ScPd₁₂In₃ in P4/mmm, (112)-oriented surface by ML-r²SCAN -> workfunction 4.6 eV
Ga₃AgRu₇W in P4/mmm, (102)-oriented surface by ML-r²SCAN -> workfunction 4.7 eV
As₂Ge₃ in Pnma, (201)-oriented surface by ML-r²SCAN -> workfunction 4.7 eV
MgPtAs in I4/mmm, (112)-oriented surface by ML-r²SCAN -> workfunction 4.4 eV
V₄Ga₂C₃ in P6₃/mmc, (202̄1)-oriented surface by ML-r²SCAN -> workfunction 4.2 eV
Y₃Pd₂Ag₃ in Cmcm, (110)-oriented surface by ML-r2SCAN+rVV10 -> workfunction 3.5 eV
HfMoN2 in P63/mmc, (10-11) surface by ML-r²SCAN -> workfunction 3.4 eV
GdPdSb in P6₃mc, (101̄2)-oriented surface by ML-r²SCAN -> workfunction 3.5 eV